# Learned estimates of DFT results for known or invented materials

When cubic Li₂Te (110)/rhombohedral RbErO₂ (0001) is calculated with ML-r2SCAN+rVV10 with HSE06 band edges (remark: 4f levels left out), the VBM of Li₂Te relative to RbErO₂ is -2.15 eV.
When trigonal ZrS₂ (0001)/tetragonal CuGaSe₂ (101), lattice match 2 is calculated with ML-r2SCAN+rVV10 with HSE06 band edges, the VBM of ZrS₂ relative to CuGaSe₂ is -0.88 eV.
We ran ML-r2SCAN+rVV10 with HSE06 band edges on tetragonal Ba₂ZnN₂ (001)/half-Heusler TmNiSb (110) (remark: 4f levels left out) and found that its VBM of Ba₂ZnN₂ relative to TmNiSb is -0.60 eV.
When rhombohedral ScCl₃ (0001)/cubic BaSnO₃ (110) is calculated with ML-r2SCAN+rVV10 with HSE06 band edges, the VBM of ScCl₃ relative to BaSnO₃ is -1.19 eV.